A fitted model's guesses.

## MgTi in contact with amorphous Al₂O₃, with 2 O/nm² at the interface
ML-r2SCAN results
remark: a learned potential made the glass
work of separation W_sep without relaxation: 2.51 J/m2

## melt-quenched amorphous Hf₀.₆₁La₀.₃₆Sc₀.₀₃O₁.₈
ML-r2SCAN+rVV10 results
remark: a learned potential made the glass
elastic modulus (E): 114 GPa